Learned estimates of DFT results for possibly hypothetical materials (not calculations)

When the Mg_In defect in hexagonal indium phosphide InP (space group No. 186) is calculated with ML-r²SCAN+rVV10 with HSE06 band edges (remark: further charges may be stable), the trap level Et − Ev (0/-1) is 0.05 eV.
When Mo on S's site in GeSeS3 (space group I-42m) is calculated with ML-DFT-HSE06 (remark: further charges may be stable), the trap level Et − Ev (0/-1) is 1.73 eV.
When the Li_N defect in hexagonal sodium zirconium nitride NaZr₂N₃ (space group No. 194) is calculated with ML-DD-RSH-CAM (remark: further charges may be stable), the trap level Et − Ev (0/-1) is 2.58 eV.
We ran ML-r²SCAN with HSE06 band edges on a vanadium-on-lutetium antisite in monoclinic lutetium vanadium oxide LuVO₄ (space group No. 13) (remark: further charges may be stable) and found that its trap level Et − Ev (0/-1) is 2.88 eV.
When the N_Se defect in orthorhombic magnesium aluminum selenide MgAl₂Se₄ (space group No. 62) is calculated with ML-r²SCAN with HSE06 band edges (remark: further charges may be stable), the trap level Et − Ev (0/-1) is 0.52 eV.
When the Al_Si defect in monoclinic Si₂SeS₃ (space group No. 8) is calculated with ML-DFT-HSE06 (remark: further charges may be stable), the trap level Et − Ev (0/-1) is 0.79 eV.
We ran ML-DFT-HSE06 on the F_O defect in orthorhombic SrCa(CO₃)₂ (space group No. 26) (remark: further charges may be stable) and found that its trap level Et − Ev (0/-1) is 3.85 eV.
We ran ML-r²SCAN with HSE06 band edges on the F_O defect in orthorhombic silver aluminum oxide AgAlO₂ (space group No. 33) (remark: further charges may be stable) and found that its trap level Et − Ev (0/-1) is 2.53 eV.